Compound  Symmetry  Theory  Phonon zero-point energy E_ZP [meV per atom]
SrSc2Se4  Cmcm, #63  ML-r2SCAN+rVV10  27.6
Cu2(PO4)(OH)  P-1  ML-DFT-r2SCAN  110
Ca2SiGe2OF10  P-1  ML-r2SCAN+rVV10  57.3
La3CdAlO7  P6_3, #173  ML-DFT-r2SCAN  56.0
C10H8N6O4Tl2  P21/c  ML-r2SCAN+rVV10  175
HfGa  Cmcm, #63  ML-DFT-r2SCAN  27.8
Nb17AlIr2W2  I4/mmm, #139  ML-DFT-r2SCAN  31.0
Y2CuO4  Pbca, #61  ML-DFT-r2SCAN  58.4
Ba2Ti4O9F2  C2/m, #12  ML-DFT-r2SCAN  63.1
Zr5Al2C3  R-3m, #166  ML-DFT-r2SCAN  55.9
La4H8Cl2NpO3  C2/c, #15  ML-r2SCAN+rVV10  107
FrCs2F3  R3c, #161  ML-DFT-r2SCAN  20.2